Values estimated by a neural network for real and hypothetical materials (not first-principles results):

When an AlN/In0.125Al0.4375Ga0.4375N heterostructure (substrate: GaN(0001)) is calculated with ML-HSE06 + SOC (remark: this method failed a lab check), the electron barrier from the first layer into the second is -1.28 eV.

When an Al0.3125Ga0.6875As0.25Sb0.75/Al0.875Ga0.125P0.0625Sb0.9375 heterostructure (substrate: GaSb(001)) is calculated with ML-HSE06 + SOC (remark: this method failed a lab check), the electron barrier from the first layer into the second is 0.41 eV.

We ran ML-HSE06 + SOC on a CdS0.625Se0.1875Te0.1875/Zn0.25Cd0.3125Mg0.4375Se heterostructure (substrate: InP(001)) (remark: this method failed a lab check) and found that its electron barrier from the first layer into the second is 0.59 eV.

When an InP/Al0.6875Ga0.3125As heterostructure (substrate: InP(001)) is calculated with ML-HSE06 + SOC (remark: this method failed a lab check), the electron barrier from the first layer into the second is 0.42 eV.

When Al0.125Ga0.875Sb/GaAs0.5Sb0.5 on Ge(110) is calculated with ML-HSE06 + SOC (remark: this method failed a lab check), the electron barrier from the first layer into the second is 0.14 eV.

When a Ge/In0.5Al0.5As heterostructure (substrate: Si0.6875Ge0.3125(001)) is calculated with ML-HSE06 + SOC (remark: this method failed a lab check), the electron barrier from the first layer into the second is -0.07 eV.

When an AlP/GaAs0.625Sb0.375 heterostructure (substrate: GaAs(001)) is calculated with ML-HSE06 + SOC (remark: this method failed a lab check), the electron barrier from the first layer into the second is 0.46 eV.

When a ZnSe0.25Te0.75/MgS0.1875Se0.8125 heterostructure (substrate: InP(001)) is calculated with ML-HSE06 + SOC (remark: this method failed a lab check), the electron barrier from the first layer into the second is -0.05 eV.

When an InAs0.5625P0.4375/Al0.1875Ga0.8125As heterostructure (substrate: GaAs(001)) is calculated with ML-HSE06 + SOC (remark: this method failed a lab check), the electron barrier from the first layer into the second is 0.53 eV.

We ran ML-HSE06 + SOC on an In0.4375Al0.5625As/In0.25Al0.75P heterostructure (substrate: Si(001)) (remark: this method failed a lab check) and found that its electron barrier from the first layer into the second is -0.15 eV.

We ran ML-HSE06 + SOC on a Zn0.625Cd0.375Se/AlP heterostructure (substrate: GaAs0.0625P0.9375(110)) (remark: this method failed a lab check) and found that its electron barrier from the first layer into the second is 0.13 eV.

We ran ML-HSE06 + SOC on an In0.8125Al0.1875As/Al0.0625Ga0.9375Sb heterostructure (substrate: GaSb(110)) (remark: this method failed a lab check) and found that its electron barrier from the first layer into the second is 0.80 eV.

We ran ML-HSE06 + SOC on an In0.125Ga0.875P/Hg0.5625Zn0.4375S heterostructure (substrate: GaAs0.5P0.5(001)) (remark: this method failed a lab check) and found that its electron barrier from the first layer into the second is -1.10 eV.

We ran ML-HSE06 + SOC on an Al0.6875Ga0.3125N/In0.375Al0.5625Ga0.0625N heterostructure (substrate: GaN(10−10)) (remark: this method failed a lab check) and found that its electron barrier from the first layer into the second is -1.11 eV.

We ran ML-HSE06 + SOC on GaAs0.6875Sb0.3125/AlAs0.875P0.125 on GaP0.75Sb0.25(001) (remark: this method failed a lab check) and found that its electron barrier from the first layer into the second is -0.15 eV.

We ran ML-HSE06 + SOC on an Al0.375Ga0.625As0.625P0.375/Al0.5625Ga0.4375As heterostructure (substrate: GaAs(001)) (remark: this method failed a lab check) and found that its electron barrier from the first layer into the second is 0.09 eV.

When an In0.8125Ga0.1875As/In0.3125Al0.6875As heterostructure (substrate: GaP0.1875Sb0.8125(001)) is calculated with ML-HSE06 + SOC (remark: this method failed a lab check), the electron barrier from the first layer into the second is 0.90 eV.

When Zn0.1875Cd0.8125Te/Zn0.25Cd0.5625Mg0.1875Te on CdTe(001) is calculated with ML-HSE06 + SOC (remark: this method failed a lab check), the electron barrier from the first layer into the second is 0.19 eV.

When a GaAs0.8125P0.1875/Si0.9375Ge0.0625 heterostructure (substrate: GaAs(110)) is calculated with ML-HSE06 + SOC (remark: this method failed a lab check), the electron barrier from the first layer into the second is -0.45 eV.

We ran ML-HSE06 + SOC on a Si0.0625Ge0.875Sn0.0625/Si0.1875Ge0.8125 heterostructure (substrate: Ge(001)) (remark: this method failed a lab check) and found that its electron barrier from the first layer into the second is 0.01 eV.

We ran ML-HSE06 + SOC on GaAs0.875P0.125/AlAs on GaSb(001) (remark: this method failed a lab check) and found that its electron barrier from the first layer into the second is 0.52 eV.

We ran ML-HSE06 + SOC on an In0.3125Ga0.6875Sb/In0.25Al0.75As0.4375Sb0.5625 heterostructure (substrate: In0.25Al0.75Sb(001)) (remark: this method failed a lab check) and found that its electron barrier from the first layer into the second is 0.44 eV.

When an In0.5Al0.5As0.6875P0.3125/In0.9375Ga0.0625As0.3125P0.6875 heterostructure (substrate: In0.75Al0.25As(001)) is calculated with ML-HSE06 + SOC (remark: this method failed a lab check), the electron barrier from the first layer into the second is -0.47 eV.

We ran ML-HSE06 + SOC on an In0.5625Ga0.4375As0.875P0.125/Al0.6875Ga0.3125Sb heterostructure (substrate: Al0.625Ga0.375As(001)) (remark: this method failed a lab check) and found that its electron barrier from the first layer into the second is 0.40 eV.